* Mg(0001)/monolayer PtTe₂: ML-r2SCAN+rVV10 with HSE06 band edges (remark: this method failed a lab check) n-type Schottky barrier 0.85 eV